{"formula": "SiAsTeSe glass (atomic ratio Si:As:Te:Se = 12:38:40:10)", "xc": "ML-HSE06", "remark": "a learned potential made the glass", "predicted bandgap without tail states [eV]": 1.63}
{"formula": "ThMnSr₂S₅", "sg": "I4/mcm, no. 140", "xc": "ML-HSE06", "predicted VBM–CBM gap [eV]": 2.05}
{"formula": "TaCaK₂As₃", "sg": "Pnma, no. 62", "xc": "ML-r²SCAN+rVV10", "E_form [eV per atom]": -0.79}
{"formula": "FeAc2MoO6", "sg": "P-1", "xc": "ML-r2SCAN", "E_form [eV per atom]": -2.82}
{"formula": "LaAs₃O₉", "sg": "Cmcm, no. 63", "xc": "ML-r²SCANh", "electronic part of the relative permittivity (εel)": 3.66}
{"formula": "orthorhombic Cs₂P₃(100) covered by orthorhombic SrHfO₃(001)", "xc": "ML-r²SCAN+rVV10 with HSE06 band edges", "valence band lineup (SrHfO₃ measured from Cs₂P₃) [eV]": -3.29}
{"formula": "ScSb/c-BN(110) interface", "xc": "ML-r²SCAN with HSE06 band edges", "remark": "this method failed a lab check", "Ec − EF at the interface [eV]": 2.76}
{"formula": "Ag₂PtAu₂", "sg": "P4/mbm, no. 127", "xc": "ML-r2SCAN", "plasma frequency [eV]": 6.04}
{"formula": "SrZr0.5Hf0.5O3/YInO3 on SrTiO3(001)", "xc": "an ML model of a dielectric-dependent hybrid + SOC", "remark": "this method failed a lab check", "conduction band lineup (YInO₃ measured from SrZr₀.₅Hf₀.₅O₃) [eV]": -0.54}
{"formula": "AgCuSiSe3", "sg": "Cc", "xc": "ML-HSE06", "predicted VBM–CBM gap [eV]": 1.45}
{"formula": "Fe₂Mn₁₅Hf₁₀Si₃", "sg": "C2/m, no. 12", "xc": "ML-PBEsol", "resistivity ρ at 300 K [μΩ cm]": 132}
{"formula": "Ga₀.₀₆₂₅In₀.₉₃₇₅P/AlSb₀.₆₂₅P₀.₃₇₅ heterostructure, coherently strained to (001)-oriented InP", "xc": "ML-HSE06 + SOC", "remark": "this method failed a lab check", "valence band lineup (In₀.₉₃₇₅Ga₀.₀₆₂₅P measured from AlP₀.₃₇₅Sb₀.₆₂₅) [eV]": -0.47}
{"formula": "Si–K–Na–Li–O glass (19.4 at.% Si, 16.5 at.% K, 8.5 at.% Na, 2.8 at.% Li and 52.7 at.% O)", "xc": "ML-r²SCAN+rVV10", "remark": "a learned potential made the glass", "formation energy [eV per atom]": -2.64}
{"formula": "LaY3Zn2S8", "sg": "Pccn", "xc": "ML-r²SCAN+rVV10", "average lattice thermal conductivity κL at room temperature without isotope scattering (Boltzmann transport equation, r2SCAN) [W/(m·K)]": 2.04}
{"formula": "SbSeS glass (atomic ratio Sb:Se:S = 44:12:44)", "xc": "ML-HSE06", "remark": "a learned potential made the glass", "predicted bandgap without tail states [eV]": 2.06}
{"formula": "GaRb₃La₄", "sg": "Pmm2, no. 25", "xc": "ML-r2SCAN", "bulk modulus B0 [GPa]": 13.0}
{"formula": "Zr4Ti3C8N9", "sg": "I4/mcm", "xc": "ML-PBEsol", "resistivity ρ at 300 K [μΩ cm]": 50}
{"formula": "largely disordered Zr₃Ba/amorphous HfO₂ gate stack", "xc": "ML-r2SCAN", "remark": "a learned potential made the glass; this method failed a lab check", "effective workfunction Φ_eff [eV]": 3.30}
{"formula": "(011̄) Na₉Ba₃Sb₇O₂₁ surface", "sg": "P1̄, no. 2", "xc": "ML-r2SCAN", "γ_surf [J m-2]": 0.53}
{"formula": "monoclinic Ga₂Se₃(010) covered by orthorhombic LaAsTe(001)", "xc": "ML-r²SCAN+rVV10 with HSE06 band edges", "valence band lineup (LaAsTe measured from Ga₂Se₃) [eV]": 0.94}
{"formula": "trigonal Sc₂C(011̄1) deposited on tetragonal BaAu₂O₄(100)", "xc": "ML-r²SCAN+rVV10", "remark": "this method failed a lab check", "work of interfacial separation [J m-2]": 5.72}
{"formula": "TiScThP₂ON", "sg": "R3m, no. 160", "xc": "ML-HSE06", "predicted VBM–CBM gap [eV]": 0.27}
{"formula": "PdNi₂Cu₉Ta₆", "sg": "P6₃/mmc, no. 194", "xc": "ML-r2SCAN", "bulk modulus B0 [GPa]": 208}
{"formula": "TaAsTeS glass (atomic ratio Ta:As:Te:S = 22:16:24:38)", "xc": "ML-HSE06", "remark": "a learned potential made the glass", "predicted bandgap without tail states [eV]": 1.87}
{"formula": "NiSb2Se4", "sg": "C2/m", "xc": "ML-r²SCAN and r²SCAN+rVV10", "total (electronic + ionic) dielectric constant": 32.8}
{"formula": "ZnCu₃Pt", "sg": "P6̄2m, no. 189", "xc": "ML-r2SCAN", "plasma frequency [eV]": 6.51}
{"formula": "GaAlO3", "sg": "R32", "case": "Al and Ga on each other's sites, charge: 0", "xc": "ML-r2SCAN", "formation energy of a pair of neighbouring anti-site defects [eV]": -0.02}
{"formula": "Y8IrGa3", "sg": "P63mc", "case": "(10-10) surface", "xc": "ML-r2SCAN", "vacuum work function [eV]": 3.02}
{"formula": "(101̄0) In₂V₃HfC₂ surface", "sg": "P3m1, no. 156", "xc": "ML-r2SCAN", "vacuum work function [eV]": 4.05}
{"formula": "amorphous Ag64Y36 oxynitride with 54% N", "xc": "ML-r²SCAN+rVV10", "remark": "a learned potential made the glass", "density [g/cm³]": 6.58}
{"formula": "Y4MgS2", "sg": "Cmcm", "xc": "ML-r²SCAN+rVV10", "bulk modulus B0 [GPa]": 68}
{"formula": "AuZrP₂", "sg": "P4/nmm, no. 129", "xc": "ML-r2SCAN", "bulk modulus B0 [GPa]": 132}